Surrogate-model predictions

θ-Al₂O₃, migration of the antimony interstitial, net charge 0 by ML-predicted DFT-HSE06 -> migration barrier 0.26 eV
4H-SiC, chlorine interstitial defect complexed with a substitutional tellurium impurity at the silicon site by ML-predicted DFT-HSE06 -> Eb (isolated defects minus complex) for Te_Si•• + Clᵢ• -> (Te_Si–Clᵢ)••• -1.01 eV
monoclinic HfO2 (space group P21/c), C on O's site next to Na on Hf's site by ML-predicted DFT-HSE06 (remark: shallow levels aren't counted) -> (3-/2-) level relative to the valence band maximum 4.05 eV